ML-r2SCAN with hybrid band edges, after melting in r2SCAN gives the amorphous Hf₀.₄Si₀.₆O₂/1L molybdenum diselenide interface (remark: this method failed a lab check) a conduction-band offset (Si₀.₆Hf₀.₄O₂ minus MoSe₂) of 2.20 eV.
ML-r2SCAN predicts that LaHfPd2Al4 (Amm2) has an E_form of -0.71 eV/atom.
ML-r2SCAN predicts that ScIn3S6 (P-31c) has a static dielectric constant of 15.7.
an ML model of a dielectric-dependent hybrid with spin–orbit coupling predicts that BaTiO3/Ba0.5Sr0.5ZrO3 on LaAl0.5Y0.5O3(001) (remark: this method failed a lab check) has a valence-band offset (BaTiO₃ minus Ba₀.₅Sr₀.₅ZrO₃) of 0.80 eV.
ML-r2SCAN+rVV10 predicts that a (001)-oriented surface of HfLaReSe₇ (P2₁) has a surface formation energy of 0.21 J m-2.
ML-r2SCAN+rVV10 predicts that a (102)-oriented surface of Bi₅Ge₄Hf (P2/m) has a WF of 4.18 eV.
ML-r2SCAN predicts that a (110)-oriented surface of C5A3 (Al₆Ca₅O₁₄) has a surface formation energy of 1.34 J m-2.
ML-r2SCAN gives a (001)-oriented surface of AgCuMg (P4/nmm) a surface formation energy of 0.90 J m-2.
ML-RPBE gives the (10-3) surface of NdGa3CoRu6Au (P-1) a RPBE adsorption energy of O of -0.53 eV.
ML-r2SCAN+rVV10, averaged at 300 K gives As₃Be₂Ge₂P (C2) an average hole effective mass of 0.32 m0.
ML-r2SCAN+rVV10 with HSE06 band edges gives monolayer ZrS3 on Zn(10-10) (remark: this method failed a lab check) an electron Schottky barrier of 0.10 eV.
ML-r2SCAN predicts that Ca₆Ge₅Mg₄O₅Sr₅ (P4/mmm) has a plasma frequency of 1.01 eV.
ML-r2SCAN predicts that Al₄Ca₇InNb₄O₂₄ (P4̄3m) has an estimated energy band gap of 0.00 eV.
ML-r2SCAN gives the cadmium–magnesium anti-site defect pair in Cd₅MgS₆ (C2/m) (charge: 0) a swap energy ΔE_swap for two nearby atoms of -0.05 eV.
ML-HSE06 predicts that CuMgSi₃ (Ama2) has an estimated energy band gap of 0.00 eV.
ML-r2SCAN predicts that Lu4GaSe3 (Immm) has an unscreened plasma frequency ωp from the r²SCAN functional of 3.91 eV.
ML-PBEsol predicts that a (221)-oriented surface of GaReV₂ (Fm3̄m) has a WF of 4.38 eV.
ML-r2SCAN+rVV10 gives AuNb₂S₆ (C2/m) a modulus of rigidity (G) of 25.1 GPa.
ML-r2SCAN+rVV10 gives Rb2Tl2P2Se9 (Pmn21) a compression modulus of 17.5 GPa.
ML-r2SCAN predicts that Fe₃Ni₂Pt (Cmmm) has a plasma frequency of 6.13 eV.
ML-r2SCAN predicts that the (10-10) surface of HfTh3Al4Co3H8Ru (P63/mmc) has a WF of 3.68 eV.
ML-r2SCAN+U gives Rb4V2O7 (P-3m1) an E_form of -2.40 eV/atom.
ML-r2SCAN+rVV10 predicts that zinc(0001)/Co2Si-type dinickel silicide (100) (remark: this method failed a lab check) has a work of separation of 2.35 J m-2.
ML-HSE06 with spin–orbit coupling predicts that an indium arsenide/Zn₀.₆₂₅Cd₀.₃₇₅S₀.₀₆₂₅Se₀.₆₂₅Te₀.₃₁₂₅ heterostructure, pseudomorphic on InP(110) (remark: this method failed a lab check) has a valence-band offset (InAs minus Zn₀.₆₂₅Cd₀.₃₇₅S₀.₀₆₂₅Se₀.₆₂₅Te₀.₃₁₂₅) of 0.65 eV.
ML-r2SCAN predicts that Pt₅RuZr₆ (Cmmm) has an E_form of -0.96 eV/atom.
ML-r2SCAN, quasi-harmonic to first order predicts that HfKMo₅Nb₂S₁₀ (P2₁/m) has a direction-averaged linear expansion coefficient αL(300 K) computed with the r2SCAN functional of 11.1 ppm/°C.
ML-r2SCAN predicts that Ti3CoZn2 (P4/mmm) has a compression modulus of 131 GPa.
ML-r2SCAN predicts that BeCu on zinc telluride (110) has an interfacial energy σ of 1.37 J m-2.
ML-r2SCAN predicts that Al₆O₁₂Te (R3̄) has an average linear thermal expansion coefficient at 300 K of 5.5 ppm/°C.
ML-r2SCAN predicts that B₃MgN₃Se (P1̄) has an average linear thermal expansion coefficient at 300 K of 5.0 ppm/°C.
ML-r2SCAN+rVV10 gives C14H9Cu2B5S2 (P-1) a compression modulus of 31.9 GPa.
ML-r2SCAN gives the (031) surface of AgNbO3 (Amm2) a surface formation energy of 0.87 J m-2.